Neural-network predictions for materials that may not exist (not simulated directly):

ML-r2SCAN gives the Pt₃Pb/AlAs(001) interface an interfacial energy of -0.73 J/m^2.
ML-r2SCAN predicts that the Zr/3C-SiC(100) interface has an interfacial energy of 0.68 J/m^2.
ML-r2SCAN gives the Ni₂In/ZnSe(110) interface an interfacial energy of 0.48 J/m^2.
ML-r2SCAN predicts that the TaRu/Ge(111) interface has an interfacial energy of 0.30 J/m^2.
ML-r2SCAN predicts that the TaNi₂Ga/Ge(100) interface has an interfacial energy of 0.85 J/m^2.
ML-r2SCAN gives the RuB₂/BeTe(110) interface an interfacial energy of 1.66 J/m^2.
ML-r2SCAN gives the Ta/AlGaAs₂(001) interface an interfacial energy of 0.53 J/m^2.
ML-r2SCAN gives the TaSi₂/GaN(000-1) interface an interfacial energy of 1.77 J/m^2.